Surrogate-model predictions for real and hypothetical materials

Formula	Space group	Functional	Total (electronic + ionic) dielectric constant
monoclinic Ca2Y2TlVO8	Pc, monoclinic	ML-r2SCAN+U and HSE06	18.9
orthorhombic Ca2GeO4 (calcium orthogermanate)	Pnma, orthorhombic	ML-HSE06	7.8
trigonal Mg3TiO5	P3, trigonal	ML-r²SCAN	18.3
monoclinic BiF5 (bismuth pentafluoride)	C2/c, monoclinic	ML-r2SCAN and r2SCAN+rVV10	6.54
tetragonal Na3SF	P4_2mc, tetragonal	ML-r²SCAN	8.3
triclinic Ac2Gd2WO9	P-1, triclinic	ML-r²SCAN	27.4
LiMgAsPbS4O2	P-1	ML-r²SCAN	13.5
monoclinic Y11CuGa20O48	C2, monoclinic	ML-r²SCAN	16.7
monoclinic LuAl7In8Sb16	Cm, monoclinic	ML-HSEsol	13.0
triclinic KO3H	P1, triclinic	ML-HSE06	5.06
orthorhombic Na2TbWO4(PO4)	Ibca, orthorhombic	ML-r²SCAN	7.5
tetragonal SrYMn3Zn3Se8	I-42m, tetragonal	ML-r²SCAN	14.4
LiSrIn3S6	Cc	ML-r²SCAN	12.1
triclinic AgHSeO3	P-1, triclinic	ML-r²SCAN	8.0
orthorhombic K2PdTe	Cmcm, orthorhombic	ML-r²SCAN	10.4
LaHf2Cu5O13	P21	ML-r2SCAN+U, with HSE06's ε∞	15.9
monoclinic RbBiCoCl6	C2, monoclinic	ML-r2SCAN+U+rVV10 and HSE06	7.4
Sr4ZrHfO8	Cmmm	ML-r²SCAN	30.4
hexagonal Rb3NdHoBr9	P6_3, hexagonal	ML-r2SCAN and r2SCAN+rVV10	6.50
BiBO4	P21/c	ML-PBEsol+U	16.2
Ga4BiSbSe4S4	P4/mmm	ML-r2SCAN and r2SCAN+rVV10	19.9
Al4Tl2O9	I41cd	ML-r2SCANh	12.9
monoclinic Ca2ScUS6	P2_1/c, monoclinic	ML-r²SCAN	20.0
monoclinic FrKSiO3	C2/m, monoclinic	ML-PBE0	8.4